Ca6V2Ga3Au [P-6m2]
functional: ML-r²SCAN
imaginary part of the dielectric constant due to interband transitions at 1.5 eV: 19.9

Pt(111) on Li2SiO3(100) (lithium metasilicate structure)
functional: ML-r²SCAN+rVV10
metal–substrate distance: 2.41 Å